formula & space group & system & theory & remark & result \\
\hline
Rh$_4$GeO$_8$ & C2/m, No. 12 & - & ML-r2SCAN meta-GGA & - & high-frequency dielectric constant ε$_∞$ (r2SCAN) 8.01 \\
SrMgCrO(PO$_4$)$_2$ & Pnma, No. 62 & - & ML-HSE06 hybrid DFT & - & estimated band gap 2.95 eV \\
BaNbRhSn2 & I-4m2 & - & ML-HSE06 hybrid DFT & - & estimated band gap 0.00 eV \\
Co$_4$In$_2$S$_6$O$_{25}$ & P-1, No. 2 & - & ML-r²SCAN+U & - & m$_h$* 20.1 m0 \\
rhombohedral Cs$_2$O(0001) on top of hexagonal WSe$_2$(0001) & - & - & ML-r²SCAN+rVV10 with HSE06 band edges & - & VBO (film − the substrate) 0.61 eV \\
amorphous As21Ga10Se69 & - & - & ML-r²SCAN+D3 & a learned potential made the glass & estimated electronic band gap ignoring tail states 1.49 eV \\
melt-quenched amorphous Sn$_{32}$P$_{31}$Te$_{37}$ (at.%) & - & - & ML-r²SCAN+rVV10 & a learned potential made the glass & formation energy E$_f$ -0.01 eV per atom \\
Ca$_2$IrGe & Amm2, No. 38 & - & ML-HSE06 hybrid DFT & - & estimated band gap 0.00 eV \\
In$_{0.1875}$Ga$_{0.8125}$As$_{0.625}$Sb$_{0.375}$/InGaAs (In fraction 0.375) heterostructure, pseudomorphic on InP(001) & - & - & ML-HSE06+SOC & this method failed a lab check & CBO (second layer − the first layer) -0.26 eV \\
IrTaS & P2$_1$3, No. 198 & - & ML-r2SCAN meta-GGA & - & G 81 GPa \\
Ge$_2$SeO & P2$_1$/m, No. 11 & neutral oxygen-site vacancy (V$_{O}$), O-rich & ML-r2SCAN meta-GGA & - & defect formation energy 3.53 eV \\
Sc4Ti3TaN8 & R-3m & - & ML-r2SCAN meta-GGA & - & G 193 GPa \\
Pr2Er2Zr3Sn2S14 & I-4 & - & ML-r²SCAN, without spin-orbit coupling, over all directions & - & average electron effective mass 1.19 m0 \\
Sc$_2$ZnO$_4$ & P4$_2$/ncm, No. 138 & - & ML-r2SCAN meta-GGA & - & high-frequency dielectric constant ε$_∞$ (r2SCAN) 4.20 \\
Tb & Fm-3m & dilute Ti solute & ML-r2SCAN meta-GGA & - & impurity solution energy relative to its pure element 0.82 eV \\
Rb$_6$W$_2$O$_9$ & I4/m, No. 87 & - & ML-r2SCAN meta-GGA & - & high-frequency dielectric constant ε$_∞$ 2.53 \\